crystal & space group & functional & remark & result \\
\hline
Ca2Mg6In & Cmce, #64 & ML-r²SCAN & - & ΔE_f -0.14 eV atom⁻¹ \\
I4/mcm V5Si3(110) on P6/mmm YSi2(10-10) & - & ML-r2SCAN+rVV10 & this method failed a lab check & work of interfacial separation 3.77 J/m² \\
Na2CaHfO4 & P2/m & ML-r²SCAN & - & high-frequency dielectric constant ε_∞ 3.35 \\
Ga2Au3Si6 & Cmmm, #65 & ML-r²SCAN & - & estimated energy band gap 0.00 eV \\